Task: estimate the ML-r2SCAN result for crystalline HfW in contact with a-Al2O3 (remark: a learned potential made the glass; this method failed a lab check).
Answer: effective work function 3.83 eV

Task: estimate the ML-r2SCAN result for Tl3V in contact with a-HfO2, with 2 interfacial O atoms per nm² (remark: a learned potential made the glass; this method failed a lab check).
Answer: effective work function 4.22 eV

Q: What does ML-r2SCAN give for Ir3Os in contact with a-SiO2 (remark: a learned potential made the glass; this method failed a lab check)?
A: The effective work function is 4.80 eV.

Task: estimate the ML-r2SCAN result for Re3Be on amorphous HfSiO4 (remark: a learned potential made the glass; this method failed a lab check).
Answer: effective work function 4.27 eV

Q: What does ML-r2SCAN give for Sn3Si in contact with a-SiO2 (remark: a learned potential made the glass; this method failed a lab check)?
A: The effective work function is 4.10 eV.

Task: estimate the ML-r2SCAN result for crystalline AgZr on amorphous HfO2 with 7 O/nm² between them (remark: a learned potential made the glass; this method failed a lab check).
Answer: effective work function 3.73 eV

Task: estimate the ML-r2SCAN result for Mo3Cd in contact with a-Al2O3 (remark: a learned potential made the glass; this method failed a lab check).
Answer: effective work function 3.96 eV

Task: estimate the ML-r2SCAN result for Cr3V in contact with a-SiO2 (remark: a learned potential made the glass; this method failed a lab check).
Answer: effective work function 3.98 eV

Task: estimate the ML-r2SCAN result for Al3Mo on amorphous SiO2 (remark: a learned potential made the glass; this method failed a lab check).
Answer: effective work function 4.00 eV

Q: What does ML-r2SCAN give for crystalline BiTiC2 on amorphous HfSiO4 (remark: a learned potential made the glass; this method failed a lab check)?
A: The effective work function is 4.31 eV.

Task: estimate the ML-r2SCAN result for Ir3Mo in contact with a-HfO2 (remark: a learned potential made the glass; this method failed a lab check).
Answer: effective work function 4.52 eV

Task: estimate the ML-r2SCAN result for crystalline AuTc on amorphous Al2O3 with 4.5 O/nm² between them (remark: a learned potential made the glass; this method failed a lab check).
Answer: effective work function 5.59 eV

Task: estimate the ML-r2SCAN result for Au3Ag in contact with a-HfO2 (remark: a learned potential made the glass; this method failed a lab check).
Answer: effective work function 4.54 eV

Task: estimate the ML-r2SCAN result for crystalline Ti3PtC4 in contact with a-ZrO2, with 2 interfacial O atoms per nm² (remark: a learned potential made the glass; this method failed a lab check).
Answer: effective work function 3.74 eV

Q: What does ML-r2SCAN give for largely disordered Pb in contact with a-HfSiO4, with 7 interfacial O atoms per nm² (remark: a learned potential made the glass; this method failed a lab check)?
A: The effective work function is 4.85 eV.

Q: What does ML-r2SCAN give for BiMn in contact with a-Al2O3 (remark: a learned potential made the glass; this method failed a lab check)?
A: The effective work function is 4.45 eV.

Task: estimate the ML-r2SCAN result for InTi on amorphous ZrO2 with 2 O/nm² between them (remark: a learned potential made the glass; this method failed a lab check).
Answer: effective work function 3.78 eV

Task: estimate the ML-r2SCAN result for crystalline Hf3WC4 in contact with a-Al2O3, with 4.5 interfacial O atoms per nm² (remark: a learned potential made the glass; this method failed a lab check).
Answer: effective work function 3.89 eV

Task: estimate the ML-r2SCAN result for largely disordered CaSi in contact with a-HfO2, with 7 interfacial O atoms per nm² (remark: a learned potential made the glass; this method failed a lab check).
Answer: effective work function 3.41 eV

Q: What does ML-r2SCAN give for crystalline Hf3MoC4 in contact with a-Al2O3, with 7 interfacial O atoms per nm² (remark: a learned potential made the glass; this method failed a lab check)?
A: The effective work function is 4.27 eV.

Q: What does ML-r2SCAN give for Rh3Lu in contact with a-Al2O3 (remark: a learned potential made the glass; this method failed a lab check)?
A: The effective work function is 4.23 eV.

Task: estimate the ML-r2SCAN result for Pt3Pd in contact with a-HfSiO4 (remark: a learned potential made the glass; this method failed a lab check).
Answer: effective work function 5.38 eV

Task: estimate the ML-r2SCAN result for crystalline Si on amorphous Al2O3 (remark: a learned potential made the glass; this method failed a lab check).
Answer: effective work function 3.93 eV

Task: estimate the ML-r2SCAN result for Sr3Fe in contact with a-HfO2 (remark: a learned potential made the glass; this method failed a lab check).
Answer: effective work function 3.24 eV

Q: What does ML-r2SCAN give for Ta3Ti on amorphous HfO2 with 4.5 O/nm² between them (remark: a learned potential made the glass; this method failed a lab check)?
A: The effective work function is 3.81 eV.

Task: estimate the ML-r2SCAN result for Sb3Ru in contact with a-HfO2 (remark: a learned potential made the glass; this method failed a lab check).
Answer: effective work function 4.75 eV

Task: estimate the ML-r2SCAN result for La3Ir in contact with a-HfO2 (remark: a learned potential made the glass; this method failed a lab check).
Answer: effective work function 3.28 eV

Task: estimate the ML-r2SCAN result for Os3Y on amorphous HfO2 (remark: a learned potential made the glass; this method failed a lab check).
Answer: effective work function 3.61 eV

Task: estimate the ML-r2SCAN result for BeY in contact with a-HfSiO4 (remark: a learned potential made the glass; this method failed a lab check).
Answer: effective work function 3.70 eV

Q: What does ML-r2SCAN give for Zr3Ni in contact with a-HfO2 (remark: a learned potential made the glass; this method failed a lab check)?
A: The effective work function is 3.50 eV.

Q: What does ML-r2SCAN give for crystalline MoNbN2 in contact with a-Al2O3 (remark: a learned potential made the glass; this method failed a lab check)?
A: The effective work function is 3.57 eV.

Q: What does ML-r2SCAN give for crystalline MoAgC2 in contact with a-Al2O3 (remark: a learned potential made the glass; this method failed a lab check)?
A: The effective work function is 4.17 eV.